{"compound": "Sb2As2Te5S", "space_group": "R3m", "system": "Te_As center, at the allowed chemical potentials that minimize its formation energy", "method": "ML-r2SCAN+rVV10 with HSE06 band edges", "remark": "further charges may be stable", "ΔHf (EF = E_VBM + Eg/2) [eV]": 0.50}
{"compound": "WInBaKO6", "space_group": "F-43m", "system": "V_Ba center, at the allowed chemical potentials that minimize its formation energy", "method": "ML-r2SCAN with HSE06 band edges", "remark": "further charges may be stable", "ΔHf (EF = E_VBM + Eg/2) [eV]": 1.37}